Estimates, from a fitted model

Columns: ML-estimated thermal conductivity κ [W/m·K]; ML-estimated bulk modulus K [GPa]; ML-estimated shear modulus [GPa]; ML-estimated volume per atom [Å³]
ordered Rb₀.₂Li₁.₈Se: 2.80 31.4 21.9 19.8
Ag1 In1 O7 Sb2: 4.89 151 64 12.7
Co5 Gd3 O12 (Ia3̄d, no. 230): 6.1 181 86 11.1
In1 K1 O2: 5.9 98 53 14.3
Ce3 Ga5 O12: 4.08 148 65 12.8
KFe₁.₈₅Ni₀.₁₅Se₃: 2.00 20.4 10.6 25
Zn2WO5: 2.76 103 43.9 12.3
K3 Se4 V1: 0.87 17.7 6.7 31
Rb3Zn2Cl7: 0.77 16.8 8.0 29
Ba1 Sb2 Se6 Si1: 0.488 27.9 14.6 28
MnFeO3: 6.5 176 70 10.2
Sn3SeS2: 1.09 36.4 21.3 25
Mg6Sb6S17: 1.45 34.6 20.7 23
Cd1 N2 Si1 (I4̄2d, no. 122): 13.5 188 92 11.7
Al2 Mn1: 18.9 97 72 14.2
AlAs₀.₀₆Sb₀.₉₄: 23.9 58 31.5 29
F4 Ir1: 3.33 31.6 16.1 13.0
As2 Dy1 O8 Y1: 7.6 136 57 13.2
Ba21 Pd40: 4.74 80 26.2 21
Er1 F8 Li2 Y1: 3.97 83 36.0 11.9
As4 Na8 Sn1: 1.25 26.9 13.6 26
Ge3 Ni3 Y2: 12.4 119 54 16.6
FeCr2S3.2Te0.8 (Fd-3m): 2.02 71 36.9 18.6
Bi1 Li1 Se1 Te1: 0.65 34.4 16.8 27